These calculated values have been blurred a little, so none is exact.

Checked the approximate HSE06 highest transition state energy for dopant hopping for vacancy-mediated sulfur diffusion on the oxygen sublattice in bixbyite yttrium sesquioxide (q = 0) (remark: At the highest saddle the closed shell isn't the lowest electronic state) and got 2.3 eV.
Modelling a magnesium–scandium defect pair (Mg_Hf–Sc_Hf) in ferroelectric orthorhombic hafnium(IV) oxide with approximate HSE06, one finds that the metastable E_CBM - E(3-/2-) is 4.14 eV.
Result for interfacial C occupying As or P lattice sites in the In0.5Ga0.5As/InP(001) heterostructure (1.43×10¹⁴ cm⁻²), approximate r²SCAN level, interface segregation energy with respect to a bulk-like site in InP: -0.22 eV.
System: In substituting for Si in plane 4 (site 4, 4 Si neighbors) at the a-Pt0.50Si0.50/Si interface, sample 3; functional: approximate r²SCAN (VASP, relaxed, k points: 4, spin orbit: False); dopant segregation energy referenced to the bulk: about -0.54 eV.
Question: For CdTe/Hg0.6875Cd0.3125Te on CdTe(001), what is the Ec(Hg0.6875Cd0.3125Te) - Ec(CdTe) in approximate HSE06 + spin-orbit coupling? Answer: about -0.86 eV.
For the Ec(FeAs2) - Ec(Mg3Nb6O11) for FeAs2(001) [Pnnm]/Mg3Nb6O11(0001) [P-3m1], the approximate r²SCAN+rVV10 with HSE06 band edges value is about -0.27 eV.
The approximate r²SCAN interface segregation energy with respect to a bulk-like site in GaN for the In0.25Ga0.75N/GaN(0001) heterojunction with an interfacial Cl interstitial (2.85×10¹⁴ cm⁻²) is about -1.23 eV.
Result for Si on C's site next to Sn on C's site in C (Fd-3m), approximate HSE06 level, binding energy for Fermi energy at mid-gap (positive = bound): about -3.33 eV.
With approximate r²SCAN, the GB segregation free energy for F-doped Co at 700 K is -1.68 eV.
Entry for vacancy-mediated zinc diffusion on the titanium sublattice in hcp titanium: approximate r²SCAN highest transition state energy for dopant hopping = 0.55 eV.
For a manganese–vacancy defect pair (Mn_Ga–V_N) in wurtzite gallium mononitride (P6_3mc), we find the approximate HSE06 E(+/2+) - E_VBM to be about 0.65 eV.
Going by approximate HSE06, the E(2-/-) - E_VBM for Cl on O's site next to Ge on Al's site in α-Al2O3 (R-3c) should be 7.7 eV.
